Machine-learning estimates, not calculations

estimated r2SCAN+rVV10 run on I-42m Zr3GeO8(001) on Pna21 CdP2(010) finished: separation work = 0.65 J m-2
estimated r2SCAN+rVV10 run on Pm-3m CoAl(100) with an Im-3m K(100) overlayer finished: separation work = 1.09 J m-2
estimated r2SCAN+rVV10 run on Fm-3m Cs2PbCl6(100) with an I4/mcm Nb5Si3(100) overlayer (remark: this method failed a lab check: work of separation) finished: separation work = 1.18 J m-2
estimated r2SCAN+rVV10 run on Pnma K2SO4(100) with an I4/mcm Nb5Si3(101) overlayer (remark: this method failed a lab check: work of separation) finished: separation work = 0.78 J m-2
estimated r2SCAN+rVV10 run on P-6m2 MoP(10-11) on Pnnm CaCl2(100) (remark: this method failed a lab check: work of separation) finished: separation work = 0.8 J m-2
estimated r2SCAN+rVV10 run on F-43m AlSb(110) with an Im-3m Fe(110) overlayer (remark: this method failed a lab check: work of separation) finished: separation work = 2.25 J m-2
estimated r2SCAN+rVV10 run on Pna21 CdP2(100) with a R-3m Bi(01-12) overlayer (remark: this method failed a lab check: work of separation) finished: separation work = 0.6 J m-2
estimated r2SCAN+rVV10 run on C2/m TaSb2(001) on P6/mmm TaB2(10-11) finished: separation work = 2.79 J m-2
estimated r2SCAN+rVV10 run on R-3m NaN3(01-12) with a Pnma CaTiO3(010) overlayer finished: separation work = 0.72 J m-2
estimated r2SCAN+rVV10 run on P63/mmc Ti(0001) on Pnma Ca2Si(011) (remark: this method failed a lab check: work of separation) finished: separation work = 1.97 J m-2
estimated r2SCAN+rVV10 run on Au(001) on Al2O3(100) (β-gallia structure) (remark: this method failed a lab check: a work of adhesion's change between two substrates) finished: ideal work of separation (W_sep) = 0.54 J m-2
estimated r2SCAN+rVV10 run on C2/m CoGe(100) on P63/mmc Hf(10-11) finished: separation work = 4.7 J m-2
estimated r2SCAN+rVV10 run on Fm-3m Cu(110) with a Pm-3m LaPd3(100) overlayer finished: separation work = 3.46 J m-2
estimated r2SCAN+rVV10 run on Rh(111) on top of Al2SiO5(001) (remark: this method failed a lab check: a work of adhesion's change between two substrates) finished: ideal work of separation (W_sep) = 1.05 J m-2
estimated r2SCAN+rVV10 run on Cmce BaSiN2(010) with a P4/mmm CoPt(100) overlayer (remark: this method failed a lab check: work of separation) finished: separation work = 0.94 J m-2
estimated r2SCAN+rVV10 run on Cmcm DyCl3(001) on F-43m CdSe(110) finished: separation work = 0.16 J m-2
estimated r2SCAN+rVV10 run on R-3m KPrO2(10-14) with a R-3m Bi3Se4(0001) overlayer (remark: this method failed a lab check: work of separation) finished: separation work = 0.45 J m-2
estimated r2SCAN+rVV10 run on P63/mmc MoTe2(0001) with a P4/mbm YB4(100) overlayer (remark: this method failed a lab check: work of separation) finished: separation work = 0.62 J m-2
estimated r2SCAN+rVV10 run on Ni(001) on top of MoB(112) (remark: this method has passed no lab check, and failed one on pairs that react) finished: ideal work of separation (W_sep) = 4.69 J m-2
estimated r2SCAN+rVV10 run on I4/mmm TiAl3(112) on Pm-3m NbIr3(110) finished: separation work = 5.08 J m-2
estimated r2SCAN+rVV10 run on Fm-3m Mg2Sn(111) on R-3m Ba2NF(0001) finished: separation work = 0.93 J m-2
estimated r2SCAN+rVV10 run on Ga(010) on top of Mo2C(111) (remark: this method has passed no lab check, and failed one on pairs that react) finished: ideal work of separation (W_sep) = 3.05 J m-2
estimated r2SCAN+rVV10 run on Fm-3m Co(110) on Pnnm PtGe2(010) finished: separation work = 3.04 J m-2
estimated r2SCAN+rVV10 run on Fm-3m Rb2PtCl6(111) with a P21/c SrBiO3(011) overlayer finished: separation work = 0.41 J m-2
estimated r2SCAN+rVV10 run on I4/mcm Ta2Ni(110) with a Pm-3m ZrRh3(111) overlayer finished: separation work = 5.53 J m-2
estimated r2SCAN+rVV10 run on Im-3m Na(100) on P63/mmc BaAgSb(0001) (remark: this method failed a lab check: work of separation) finished: separation work = 0.62 J m-2
estimated r2SCAN+rVV10 run on Pm-3m CoAl(110) on I4mm BaSrTi2O6(100) [perovskite (110)] (remark: this method failed a lab check: work of separation) finished: separation work = 1.36 J m-2
estimated r2SCAN+rVV10 run on Pm-3m LaPb3(100) with a P63/mmc Hf(10-10) overlayer finished: separation work = 2.27 J m-2
estimated r2SCAN+rVV10 run on I-42m Zr3GeO8(101) with a P6/mmm YCu5(10-10) overlayer (remark: this method failed a lab check: work of separation) finished: separation work = 1.98 J m-2
estimated r2SCAN+rVV10 run on F-43m GaN(110) with a Cmcm Pd3S(001) overlayer (remark: this method failed a lab check: work of separation) finished: separation work = 1.94 J m-2
estimated r2SCAN+rVV10 run on Zn(0001) on top of Ta3N5(110) (remark: this method failed its lab check) finished: ideal work of separation (W_sep) = 0.88 J m-2
estimated r2SCAN+rVV10 run on P63mc PbI2(0001) with a R-3c Al2O3(0001) overlayer finished: separation work = 0.37 J m-2